{"compound": "Tl4Co2BiCl11", "space_group": "R-3", "method": "ML-r2SCAN and r2SCAN+rVV10", "static dielectric constant κ": 16}
{"compound": "Ba(O2)2", "space_group": "P21/c", "method": "ML-r2SCAN and HSE06", "static dielectric constant κ": 9}
{"compound": "GeTe (germanium telluride)", "space_group": "Pnma, orthorhombic", "method": "ML-r2SCAN and r2SCAN+rVV10", "static dielectric constant κ": 26}
{"compound": "Ag₂HgS₃SeSi", "space_group": "Cm, monoclinic", "method": "ML-DFT (r2SCAN)", "static dielectric constant κ": 14}